At the ML-r2SCAN meta-GGA level, ZrIr2 on top of Ga2AsSb(110) shows an interface energy per unit area of 0.69 J m⁻².